Machine-learning estimates, not calculations

formula; system; theory; binding energy (positive if they attract) (Ni_i(-1) + vanadium_i(-1) → Ni_i–vanadium_i(-2)) [eV]
monoclinic HfO2; complex of interstitial vanadium and interstitial Ni; ML-predicted HSE06 hybrid DFT; 0.63